# Learned estimates of DFT results

CoRuGaGe [F-43m]
functional: ML-DFT-r2SCAN
real permittivity ε′ at 633 nm: 0.9

La14Si9Te4Ir6Pd [P-1]
functional: ML-r2SCAN+rVV10
interband ε2 at 0.75 eV: 22.4